Formula & Functional & Remark & Estimated Tauc gap [eV] \\
\hline
amorphous 43.6ZrO$_2$-21.2Ta$_2$O$_5$-35.2HfO$_2$ (mol%) & ML-r2SCAN with HSE06's shift & a learned potential made the glass; this method failed a lab check & 4.86 \\
amorphous 78.1SiO$_2$-14.6WO$_3$-4.2B$_2$O$_3$-3.1CaO (mol%) & ML-r2SCAN with HSE06's shift & a learned potential made the glass; this method failed a lab check & 4.84 \\
amorphous 86.6ZrO$_2$-10.3WO$_3$-3.1Ta$_2$O$_5$ (mol%) & ML-r2SCAN with HSE06's shift & a learned potential made the glass; this method failed a lab check & 4.39 \\
a-Y$_{56}$Se$_{44}$ & ML-r2SCAN with HSE06's shift & a learned potential made the glass; this method failed a lab check & 2.63 \\
a-Si$_{0.48}$Sr$_{0.19}$Zr$_{0.17}$Al$_{0.16}$O$_{0.692}$N$_{0.692}$ & ML-r2SCAN with HSE06's shift & a learned potential made the glass; this method failed a lab check & 3.79 \\
a-Si$_{0.52}$Hf$_{0.39}$Al$_{0.09}$O$_{1.496}$N$_{0.306}$ & ML-r2SCAN with HSE06's shift & a learned potential made the glass; this method failed a lab check & 4.80 \\
a-Sb$_{14}$Se$_{74}$S$_{12}$ & ML-r2SCAN with HSE06's shift & a learned potential made the glass; this method failed a lab check & 1.33 \\
amorphous Si60K16H15La9 oxide & ML-r2SCAN with HSE06's shift & a learned potential made the glass; this method failed a lab check & 6.49 \\
amorphous 69.3TiO$_2$-26.1Ta$_2$O$_5$-4.6Sc$_2$O$_3$ (mol%) & ML-r2SCAN with HSE06's shift & a learned potential made the glass; this method failed a lab check & 4.22 \\
amorphous 66.7La$_2$O$_3$-33.3MgO (mol%) & ML-r2SCAN with HSE06's shift & a learned potential made the glass; this method failed a lab check & 4.88 \\
amorphous Zr65Y19P16 oxide & ML-r2SCAN with HSE06's shift & a learned potential made the glass; this method failed a lab check & 5.28 \\
amorphous Al64Si26Ge10 oxynitride with 47% N & ML-r2SCAN with HSE06's shift & a learned potential made the glass; this method failed a lab check & 4.41 \\
a-Si$_{0.85}$La$_{0.15}$O$_{1.023}$N$_{0.601}$ & ML-r2SCAN with HSE06's shift & a learned potential made the glass; this method failed a lab check & 5.11 \\
amorphous Al51Si39La10 oxide & ML-r2SCAN with HSE06's shift & a learned potential made the glass; this method failed a lab check & 6.59 \\
a-Ge$_{45}$Si$_{55}$ & ML-r2SCAN with HSE06's shift & a learned potential made the glass; this method failed a lab check & 1.03 \\
amorphous 72.5ZnO-14.5ZrO$_2$-9.3SrO-3.6Nb$_2$O$_5$ (mol%) & ML-r2SCAN with HSE06's shift & a learned potential made the glass; this method failed a lab check & 3.41 \\
a-P$_{32}$Al$_5$S$_{45}$Te$_{18}$ & ML-r2SCAN with HSE06's shift & a learned potential made the glass; this method failed a lab check & 1.41 \\
amorphous Sb95K5 oxide & ML-r2SCAN with HSE06's shift & a learned potential made the glass; this method failed a lab check & 2.99 \\
a-Si$_{21}$Sb$_8$S$_{27}$Te$_{44}$ & ML-r2SCAN with HSE06's shift & a learned potential made the glass; this method failed a lab check & 1.15 \\
amorphous 79.8WO$_3$-16.6BaO-3.6Y$_2$O$_3$ (mol%) & ML-r2SCAN with HSE06's shift & a learned potential made the glass; this method failed a lab check & 4.28 \\
amorphous 41.1ZnO-25.6SnO$_2$-11.1Al$_2$O$_3$-22.2WO$_3$ (mol%) & ML-r2SCAN with HSE06's shift & a learned potential made the glass; this method failed a lab check & 3.83 \\
a-Si$_{0.48}$Y$_{0.39}$Al$_{0.13}$O$_{0.696}$N$_{0.696}$ & ML-r2SCAN with HSE06's shift & a learned potential made the glass; this method failed a lab check & 4.33 \\
amorphous 85.4SnO$_2$-10.4MgO-4.2Ga$_2$O$_3$ (mol%) & ML-r2SCAN with HSE06's shift & a learned potential made the glass; this method failed a lab check & 2.34 \\
amorphous As5Sb13Se82 & ML-r2SCAN with HSE06's shift & a learned potential made the glass; this method failed a lab check & 1.31 \\
a-Ge$_{35}$Si$_4$S$_{32}$Se$_{29}$ & ML-r2SCAN with HSE06's shift & a learned potential made the glass; this method failed a lab check & 1.62 \\
a-Bi$_{39}$Ge$_{61}$ & ML-r2SCAN with HSE06's shift & a learned potential made the glass; this method failed a lab check & 0.45 \\
amorphous Si54B22Ta15Mg9 oxynitride with 61% N & ML-r2SCAN with HSE06's shift & a learned potential made the glass; this method failed a lab check & 3.70 \\
amorphous Li44Si39Sr17 oxide & ML-r2SCAN with HSE06's shift & a learned potential made the glass; this method failed a lab check & 6.04 \\
amorphous 74HfO$_2$-17SiO$_2$-9ZrO$_2$ (mol%) & ML-r2SCAN with HSE06's shift & a learned potential made the glass; this method failed a lab check & 5.53 \\
amorphous 51SiO$_2$-49TiO$_2$ (mol%) & ML-r2SCAN with HSE06's shift & a learned potential made the glass; this method failed a lab check & 4.53 \\
a-As$_{16}$Sb$_7$Ge$_{77}$ & ML-r2SCAN with HSE06's shift & a learned potential made the glass; this method failed a lab check & 0.38 \\
amorphous Hf83Sr17 oxynitride with 11% N & ML-r2SCAN with HSE06's shift & a learned potential made the glass; this method failed a lab check & 4.32 \\